Estimated by a model fitted to DFT

estimated r2SCAN+rVV10 run on P4/mmm TaRu(101) on Fm-3m Rh2P(110) finished: ideal work of separation = 4.32 J/m2
estimated r2SCAN+rVV10 run on Er(0001) with an ErSb(100) overlayer finished: ideal work of separation = 2.15 J/m2
estimated r2SCAN+rVV10 run on MgGeAs2(110) with a NdSe(100) overlayer (remark: this method failed a lab check: work of separation) finished: ideal work of separation = 1.11 J/m2
estimated r2SCAN+rVV10 run on SrTiO3(100) with a NdHg(110) overlayer (remark: this method failed a lab check: work of separation) finished: ideal work of separation = 1.89 J/m2
estimated r2SCAN+rVV10 run on La4Ti3O12(0001) with a Pd5B2(100) overlayer (remark: this method failed a lab check: work of separation) finished: ideal work of separation = 1.53 J/m2
estimated r2SCAN+rVV10 run on InGaP2(100) [zincblende (110)] with a VP(10-10) overlayer (remark: this method failed a lab check: work of separation) finished: ideal work of separation = 1.11 J/m2
estimated r2SCAN+rVV10 run on Pm-3n Mo3Ge(100) on Fd-3m MgCu2(100) finished: ideal work of separation = 3.66 J/m2
estimated r2SCAN+rVV10 run on Sb2S3(100) with a CaMg2Sb2(0001) overlayer finished: ideal work of separation = 0.5 J/m2
estimated r2SCAN+rVV10 run on Co2Si(100) with a Nb3Se4(10-10) overlayer finished: ideal work of separation = 2.33 J/m2
estimated r2SCAN+rVV10 run on Hf(0001)/IrO2(110) (remark: this method has passed no lab check, and failed one on pairs that react) finished: ideal work of separation = 5.67 J/m2
estimated r2SCAN+rVV10 run on Al3Sc(111)/ZnF2(100) (remark: this method has passed no lab check, and failed one on pairs that react) finished: ideal work of separation = 1.17 J/m2
estimated r2SCAN+rVV10 run on Si(110) with a CuAu(101) overlayer (remark: this method failed a lab check: work of separation) finished: ideal work of separation = 2.5 J/m2
estimated r2SCAN+rVV10 run on InGaAs2(100) [zincblende (110)] with a Na(111) overlayer (remark: this method failed a lab check: work of separation) finished: ideal work of separation = 1.03 J/m2
estimated r2SCAN+rVV10 run on SrAs(10-10) with a Sr2Nb5O9(001) overlayer (remark: this method failed a lab check: work of separation) finished: ideal work of separation = 1.27 J/m2
estimated r2SCAN+rVV10 run on NbTe2(20-1) with a Cu6Sn5(100) overlayer finished: ideal work of separation = 0.73 J/m2
estimated r2SCAN+rVV10 run on Na2HgO2(001) with a MoP(10-11) overlayer (remark: this method failed a lab check: work of separation) finished: ideal work of separation = 1.42 J/m2